1. SrAl$_{3}$B (space group Amm2), neutral B vacancy, B-rich: ML-PBEsol defect formation energy 1.4 eV
2. Au3AsSe4 (space group Pmn21), neutral Se vacancy, Se-rich: ML-r²SCAN+rVV10 defect formation energy 0.6 eV